crystal, space group, theory, "Eg (r2SCAN, no SOC) [eV]"
LiSr3SbO6, R-3c, ML-r2SCAN, 4.2
SrAl(BO3)F2, P-62c, ML-r2SCAN, 7.1
orthorhombic Mg₃Ti₂O₇, "Cmc2₁, No. 36", ML-r2SCAN, 3.4
Fr2PCl5, I4mm, ML-r2SCAN, 3.2
CsK3Mg2Sn2, Pm, ML-r2SCAN, 0.4
rhombohedral Rb₃Y₃NpS₈, "R3̄m, No. 166", ML-r2SCAN, 1.5
orthorhombic Cd₃SiCl₂, "Immm, No. 71", ML-r2SCAN, 0.5
triclinic C₃₀H₃₂N₂O₂S₂Si₂, "P1̄, No. 2", ML-r2SCAN, 1.5
CaRe2O8, P-3m1, ML-r2SCAN, 4.5
cubic Zn₃As₄O₆Al₆, "I4̄3m, No. 217", ML-r2SCAN, 1.6
Cs3AgTl2F6, P21, ML-r2SCAN, 3.4
trigonal TlSb(NO₄)₂, "P3̄, No. 147", ML-r2SCAN, 3.7